Calculated results with some random noise added

diamond cubic Si (space group Fd-3m, No. 227), pair made of substitutional P and substitutional S; approximate hybrid DFT (HSE06); E<sub>b</sub> for neutral defects (positive if bound) 1.14 eV
HfO<sub>2</sub> (space group Pca2<sub>1</sub>, No. 29), pair made of a C dopant on an O site and an O-site vacancy; approximate hybrid DFT (HSE06) (remark: the host may rearrange around C_O–v_O(+8); C_O–v_O(+8) may not be converged; the host may rearrange around C_O(+6); C_O(+6) may not be converged); E<sub>b</sub> for C<sub>O</sub><sup>+6</sup> + V<sub>O</sub><sup>+2</sup> ⇌ (C<sub>O</sub>–V<sub>O</sub>)<sup>+8</sup> (positive if bound) -2.03 eV